Learned estimates of DFT results for possibly hypothetical materials (not simulated directly)

| compound | functional | specific interfacial energy [J/m^2] |
|---|---|---|
| TaRu/BP(001) contact | ML-r2SCAN | 0.94 |
| TaSi2/Cd2SeTe(001) contact | ML-r2SCAN | 1.56 |
| PtGe2/Si(001) contact, with segregated Ge | ML-r2SCAN | 0.55 |
| ErSi on InGaAs2(001) | ML-r2SCAN | -0.41 |
| ScPd/AlN(000-1) contact | ML-r2SCAN | 1.53 |
| LaGa2/CdSe(10-10) contact | ML-r2SCAN | -0.73 |
| ZrIr3/CdTe(001) contact | ML-r2SCAN | 0.92 |
| Ta3Sn on GaN(000-1) | ML-r2SCAN | 0.42 |
| HfGa3/BAs(001) contact | ML-r2SCAN | 1.00 |
| Nb5Si3/β-Ga2O3(001) contact | ML-r2SCAN | 0.96 |
| PtTe2/diamond(110) contact | ML-r2SCAN | 4.23 |
| Nb5Si3/ZnSe(110) contact | ML-r2SCAN | 1.24 |
| PtSn4/Ge(001) contact | ML-r2SCAN | 0.64 |
| AuAl2/CdS(000-1) contact | ML-r2SCAN | 0.31 |
| Hf5Ge3/F-terminated diamond(110) contact | ML-r2SCAN | -3.75 |
| Pd2Ge/InGaP2(001) contact | ML-r2SCAN | 0.78 |